Within ML-r²SCAN and HSE06, GdHO5S (space group P2_1/c) is found to have a high-frequency dielectric constant of 2.93.
Ba3PbSe4 (space group I4/mmm) was studied in ML-r2SCAN, where its high-frequency dielectric constant ε_∞ (r2SCAN) equals 6.54.